Surrogate-model predictions

[ML-predicted HSE06] bixbyite yttrium oxide (Ia-3, #206), W interstitial migration, q = 0: migration barrier = 2.15 eV
[ML-predicted HSE06] HfZrO4 (Pc), Zn on Hf's site next to a vacancy of O, an ordered alloy (remark: shallow levels aren't counted): E(0/2-) - E_VBM = 4.18 eV
[ML-predicted HSE06] hexagonal gallium nitride, defect pair of Ca substituting for Ga and Na substituting for Ga (Ca_Ga–Na_Ga): pair binding energy (> 0 is attractive) for neutral defects = 0.93 eV
[estimated r2SCAN] rhombohedral lithium tantalate (R3c, #161), Pt interstitial migration, q = +4: migration barrier = 2.97 eV
[ML-predicted HSE06] hexagonal lanthanum oxide (P-3m1, #164), defect pair of Mg substituting for La and Sr substituting for La (Mg_La–Sr_La) (remark: shallow levels aren't counted): E_CBM - E(0/2-) = 4.3 eV
[ML-HSE06] monoclinic zirconia (P2_1/c, #14), defect pair of P substituting for Zr and the Na interstitial (P_Zr–Na_i): pair binding energy (> 0 is attractive) for EF = Ev + Eg/2 = 0.48 eV
[ML-estimated HSE06] 4H-silicon carbide, defect pair of Li substituting for C and Te substituting for C (Li_C–Te_C): pair binding energy (> 0 is attractive) for Li_C′′ + Te_C^{••} -> (Li_C-Te_C)^{×} = 2.21 eV
[ML-predicted r2SCAN] C54 titanium disilicide (Fddd, #70), diffusion of Si-site Pd via Si vacancies: migration barrier = 1.28 eV
[ML-HSE06] 2H-tungsten disulfide (P6_3/mmc, #194), defect pair of Si substituting for S and Te substituting for S (Si_S–Te_S): pair binding energy (> 0 is attractive) for neutral defects = 0.26 eV
[surrogate HSE06] wurtzite beryllium oxide (P6_3mc, #186), defect pair of Nb substituting for Be and S substituting for O (Nb_Be–S_O) (remark: shallow levels aren't counted): E(-/2-) - E_VBM = 8.76 eV
[ML-r2SCAN] zinc-blende boron arsenide (F-43m, #216), H interstitial migration, q = +1: migration barrier = 0.68 eV
[surrogate HSE06] h-boron nitride (P6_3/mmc, #194), defect pair of Al substituting for B and Sb substituting for B (Al_B–Sb_B) (remark: shallow levels aren't counted): E_CBM - E(+/0) = 3.12 eV
[ML-predicted HSE06] rutile SnO2 (P42/mnm), F on O's site next to Si on Sn's site: pair binding energy (> 0 is attractive) for F_O^{•} + Si_Sn^{×} -> (F_O-Si_Sn)^{•} = 0.43 eV
[ML-predicted HSE06] diamond cubic Si (Fd-3m), interstitial Mn next to interstitial Si: pair binding energy (> 0 is attractive) for Mn_i^{×} + Si_i′ -> (Mn_i-Si_i)′ = 2.33 eV
[ML-HSE06] tetragonal SrTiO3 (I4/mcm), Cu on Ti's site next to Na on Sr's site: pair binding energy (> 0 is attractive) for n-type limit, EF = Ec = -0.24 eV
[surrogate HSE06] molybdenite (molybdenum disulfide) (P6_3/mmc, #194), defect pair of C substituting for S and the vanadium interstitial (remark: shallow levels aren't counted): E(+/0) - E_VBM = 0.62 eV